Neither calculated nor measured, every value below is a machine-learned model's estimate of what the named method would find. Some random noise has been added.

What does ML-predicted HSE06 give for the pair binding strength (energy by which the neutral pair lies below its separate neutral constituents) of a single H atom replacing O as a nearest neighbour of N at an interstitial site in orthorhombic Si2N2O? about 5.3 eV.
For the Cr(110)/TaN(001) (rock salt structure) stack with C at 3.5 atoms per nm² between the layers (remark: this method has passed no lab check, and failed one on pairs that react), the relaxed work of adhesion at the ML-predicted r2SCAN+rVV10 level of theory is about 3.32 J/m².
At the ML-predicted HSE06 level, the neutral binding energy (referenced to the two isolated neutral defects, positive if pairing is favoured) for the Al-on-Si substitution and an interstitial Zr atom side by side in Si (Fd-3m) is about 2.2 eV.
The ML-predicted r2SCAN data give the relaxed film-substrate work of separation for an overlayer of Ni(111) on BaF2(111) (fluorite structure) with an amount of F equivalent to 1/4 ML at the buried interface (remark: not checked against measurements) as 0.63 J/m².
Result for In occupying one Si site next to substitutional Br on the C site in 3C-SiC, ML-predicted HSE06 level, pairing energy (isolated neutral defects minus neutral pair, positive if bound): 2.9 eV.
For a system consisting of an extra Au atom between lattice sites at the interface of Ti3Rh5 on Si(110) (remark: an idealized interface), the ML-predicted r2SCAN solute segregation energy (energy with the dopant at its preferred interface site less that with it in the semiconductor) is -2.6 eV.
The relaxed work of separation that ML-predicted r2SCAN assigns to the TiN(001)/CrB-type NbB(010) junction incorporating O at an areal density of 4.8 nm^-2 (remark: not checked against measurements) is 1.2 J/m².
For the pair binding energy for GaP (F-43m) containing one Br atom in place of a host P atom and an interstitial Pd atom as nearest neighbours (remark: all defects neutral), the ML-predicted HSE06 value is 0.8 eV.
The ML-predicted r2SCAN segregation energy (best interface site versus semiconductor bulk, negative values favour pile-up) for an extra Ru atom between lattice sites at the interface of Si(110) with an overlayer of Ir (remark: an idealized interface) is -2.1 eV.
The predicted film-substrate work of separation (including relaxation, with the impurity remaining on the surface where it is more stable) for the AgMg(110)/rhombohedral MoB2-type MoB2(10-14) stack with a sheet density of 6.4e14 O atoms per cm² between the layers (remark: not checked against measurements), using ML-predicted r2SCAN, is 1.9 J/m².
